Output of a DFT surrogate for known or invented materials

When rhombohedral BaHf(AlO3)2 (R-3c) (T = 300 K) is calculated with ML-r2SCAN, the lattice thermal conductivity without isotope scattering is 4 W/m·K.